A fitted model's guesses for materials that may not exist.

crystal & space group & method & longitudinal sound speed [km/s] \\
\hline
SrMo3 & R-3m & ML-DFT-r2SCAN & 4.5 \\
TiIr3Ga2 & P4/mmm & ML-DFT-r2SCAN & 5.0 \\
ScW4Mo5 & P4/mmm & ML-DFT-r2SCAN & 5.4 \\
VIr2In8 & Immm & ML-DFT-r2SCAN & 4.0 \\